ML-r2SCAN+rVV10 gives C20H20N6O8Zn (P-1, no. 2) a conduction-band effective mass of 7.9 mₑ.

ML-r2SCAN+rVV10 gives Cs4RbCuS2Se (P4/mmm, no. 123) a conduction-band effective mass of 0.52 mₑ.

ML-r2SCAN meta-GGA predicts that NaAlSnO4 (P-1, no. 2) has a conduction-band effective mass of 0.42 mₑ.

ML-r2SCAN meta-GGA predicts that Rb3Gd(BO3)2 (Pm-3m) has a conduction-band effective mass of 0.54 mₑ.

ML-r2SCAN+rVV10 predicts that Na5InSe4 (Pbca, no. 61) has a conduction-band effective mass of 0.260 mₑ.

ML-r2SCAN+U gives Sr3CuMnO6 (C2/c, no. 15) a conduction-band effective mass of 12.2 mₑ.

ML-r2SCAN+rVV10 gives Ba2SiS4 (Pnma, no. 62) a conduction-band effective mass of 0.82 mₑ.

ML-r2SCAN+rVV10 gives C7H6N2S2 (P21/c, no. 14) a conduction-band effective mass of 4.5 mₑ.

ML-r2SCAN+U gives MgMnSiO5 (P-1, no. 2) a conduction-band effective mass of 3.2 mₑ.

ML-r2SCAN meta-GGA gives scheelite-type LuPO4 a conduction-band effective mass of 1.75 mₑ.

ML-r2SCAN meta-GGA predicts that Sr8Cr6Ir2OF40 (C2/c) has a conduction-band effective mass of 34 mₑ.

ML-r2SCAN+U gives MgCr2Sn4O12 (C2, no. 5) a conduction-band effective mass of 0.38 mₑ.

ML-r2SCAN+rVV10 gives NbAsO3 (C2/c, no. 15) a conduction-band effective mass of 1.18 mₑ.

ML-r2SCAN meta-GGA predicts that CuScZnSeS2 (P4mm, no. 99) has a conduction-band effective mass of 0.83 mₑ.

ML-r2SCAN meta-GGA gives Ca2TcB4PdO12 (P2/m) a conduction-band effective mass of 5.7 mₑ.

ML-r2SCAN meta-GGA predicts that Mg3Cr2In6P6O30 (P1, no. 1) has a conduction-band effective mass of 1.16 mₑ.

ML-r2SCAN+rVV10 predicts that CsRbYAgCl6 (P63, no. 173) has a conduction-band effective mass of 1.27 mₑ.

ML-r2SCAN meta-GGA gives BaCe2ZnO5 (I4/mcm, no. 140) a conduction-band effective mass of 1.19 mₑ.

ML-r2SCAN meta-GGA predicts that NaLi6TaO6 (R-3m) has a conduction-band effective mass of 2.25 mₑ.

ML-HSE06 with spin-orbit coupling where it matters, over all directions predicts that TiSn2O6 (Cmmm) has a conduction-band effective mass of 0.71 mₑ.

ML-r2SCAN meta-GGA gives Tl2AgAsO4 (P21/c, no. 14) a conduction-band effective mass of 0.69 mₑ.

ML-HSE06 with spin–orbit coupling predicts that Si3As2S3 (P-3m1, no. 164) has a conduction-band effective mass of 0.40 mₑ.

ML-r2SCAN+rVV10 predicts that Rb2OsBr6 (I4/mmm, no. 139) has a conduction-band effective mass of 5.5 mₑ.

ML-r2SCAN+rVV10 gives Zr(CO3)2 (P-1, no. 2) a conduction-band effective mass of 1.56 mₑ.